Ir2Er5O12 [C2/m, No. 12]; ML-r2SCAN meta-GGA; formation energy: -2.91 eV per atom
Bi2Te3 (0001) (R-3m) with an AuSn (10-10) (P6_3/mmc) overlayer; ML-r2SCAN+rVV10 with HSE06 band edges (remark: this method failed a lab check); electron barrier: -0.78 eV
Nb8Li8AsPO29 [R-3, No. 148]; ML-PBE0; estimated band gap: 4.97 eV
WSc4Lu2N8 [Cm, No. 8], (001) surface, from the bulk band edges; ML-HSE06 hybrid DFT; ionization energy: 4.77 eV
B2W2O7 [Pnnm, No. 58], neutral W vacancy, W-rich conditions; ML-r2SCAN+U; formation energy: 3.86 eV
SrAg2GeSe2S2 [Pmn2_1, No. 31]; ML-HSE06 hybrid DFT; estimated band gap: 1.62 eV
SrTiO3 (100) (Pm-3m) with a RbCl (110) (Fm-3m) overlayer; ML-r2SCAN+rVV10 (remark: this method failed a lab check); work of separation: 0.52 J/m²
Ag6W10O33 [P-1], Ba on Ag's site; ML-HSE06 hybrid DFT (remark: further charges may be stable); transition level above valence band (+1/0): 2.62 eV
Al(B) alloy at 400 K; ML-r2SCAN meta-GGA; free energy of segregation to grain boundaries: -0.88 eV
C2/c Ta2O5(100) on Fm-3m Na2S(110); ML-r2SCAN+rVV10 with HSE06 band edges; valence offset (film less substrate): -1.99 eV
Sr2CuAsTe [P63/mmc], (10-10) surface; ML-r2SCAN meta-GGA; ionization energy: 3.70 eV
YCr2NbO8 [Pnma]; ML-r2SCAN+U; shear modulus: 84 GPa
amorphous Sn0.57Zn0.4In0.03O1.585; ML-r2SCAN+rVV10 (remark: a learned potential made the glass); density: 6.34 g/cm³
C4H14Br4CuN2 [P2_1/c, No. 14]; ML-HSE06 hybrid DFT; estimated band gap: 2.06 eV
monolayer h-BN on Sb(01-12); ML-r2SCAN+rVV10; unrelaxed work of separation: 0.29 J/m²
SrSnO3–Pb0.5Sr0.5ZrO3 heterointerface, strained to Sr0.5Pb0.5ZrO3 (001); an ML model of a dielectric-dependent hybrid + spin-orbit coupling (remark: this method failed a lab check); hole barrier from the first layer into the second: -1.36 eV
SrSnC [Cmce]; ML-r2SCAN meta-GGA (remark: without LO-TO splitting); highest zone-center phonon: 1411 cm⁻¹
Nb2Ag9P3S17 [P21/m], (001) surface, from the bulk band edges; ML-HSE06 hybrid DFT; ionization energy: 6.24 eV
tetraboron carbide (B4C) [Cm, No. 8], interstitial As atom; an ML model of the study of a defect (r2SCAN, against HSE06's band edges) (remark: further charges may be stable); defect's formation energy in mid-gap, under the growth that favours it: 8.67 eV
C16H12F5NO2 [P2_1, No. 4]; ML-r2SCAN+rVV10; formation energy: -0.40 eV per atom
HfO2 with a crystalline Pt3Ru metal gate; ML-r2SCAN meta-GGA (remark: a learned potential made the glass); unrelaxed work of separation: 1.48 J/m²
Ge (111)–RhPb2 interface; ML-r2SCAN with HSE06 band edges (remark: this method failed a lab check); electron barrier: 0.65 eV
AlMnIn2 [Fm-3m, No. 225], neutral Al vacancy, Al-rich conditions; ML-r2SCAN meta-GGA; formation energy: 0.10 eV
CuRh3Ni4 [I4/mmm, No. 139], neutral Rh vacancy, Rh-rich conditions; ML-r2SCAN meta-GGA; formation energy: 1.47 eV